Machine-learning estimates, not calculations

Within ML-HSE06, one Cu atom in place of a host Si atom immediately neighbouring Pd occupying one Si site in diamond cubic Si (Fd-3m) (remark: shallow levels aren't counted) is found to have a CBM-referenced depth of ε(0/-1) of 0.59 eV.
Indium on the hafnium site next to a nitrogen atom at an interstitial site in HfO2 (Pca21) was studied in ML-predicted HSE06, where its binding energy for all-neutral constituents equals 2.31 eV.